## BaSr₂CaS₄ (P2/m, monoclinic)
ML-r²SCAN+rVV10 shifted to the HSE06 gap results
optical anisotropy Δn (589 nm): 0.0055

## BaPb3Se2I2Br2 (P21/c)
ML-r²SCAN shifted to the HSE06 gap + SOC results
optical anisotropy Δn (589 nm): 0.39

## La₂O₂Po (I4/mmm, tetragonal)
ML-r²SCAN shifted to the HSE06 gap + SOC results
optical anisotropy Δn (589 nm): 0.42

## Rb₂Sn(PO₄)₂ (P-3, trigonal)
ML-r²SCAN shifted to the HSE06 gap results
optical anisotropy Δn (589 nm): 0.0090

## Bi2Fe2Sc2O9 (Pbam)
ML-r²SCAN shifted to the HSE06 gap results
optical anisotropy Δn (589 nm): 0.042

## CsBiHf2S6 (Pnma)
ML-r²SCAN+rVV10 shifted to the HSE06 gap results
optical anisotropy Δn (589 nm): 0.29

## Fr₆Hg₃Cl₈F₄ (P1, triclinic)
ML-r²SCAN shifted to the HSE06 gap results
optical anisotropy Δn (589 nm): 0.078

## H₂₄C₃₂BrN₃Cl₂ (Cm, monoclinic)
ML-r²SCAN+rVV10 shifted to the HSE06 gap results
optical anisotropy Δn (589 nm): 0.37

## ZnGeF₅ (Immm, orthorhombic)
ML-r²SCAN shifted to the HSE06 gap results
optical anisotropy Δn (589 nm): 0.037

## RbK₂NpO₅ (Immm, orthorhombic)
ML-r²SCAN shifted to the HSE06 gap results
optical anisotropy Δn (589 nm): 0.027

## Na4Y4Hf3Ti3O20 (P-1)
ML-r²SCAN shifted to the HSE06 gap results
optical anisotropy Δn (589 nm): 0.058

## La₂Be₂ZrO₇ (P-42₁m, tetragonal)
ML-r²SCAN shifted to the HSE06 gap results
optical anisotropy Δn (589 nm): 0.034

## TmCu₂NiBi₄O₁₀ (C2/m, monoclinic)
ML-r²SCAN+U shifted to the HSE06 gap results
optical anisotropy Δn (589 nm): 0.32

## Li₂CaGeTe₄ (I-42m, tetragonal)
ML-r²SCAN+rVV10 shifted to the HSE06 gap results
optical anisotropy Δn (589 nm): 0.145

## SrLi₃Hf₂NiN₅ (P2₁/m, monoclinic)
ML-r²SCAN shifted to the HSE06 gap results
optical anisotropy Δn (589 nm): 0.62

## Mg2Sn2SbP3 (C2)
ML-r²SCAN+rVV10 shifted to the HSE06 gap results
optical anisotropy Δn (589 nm): 0.30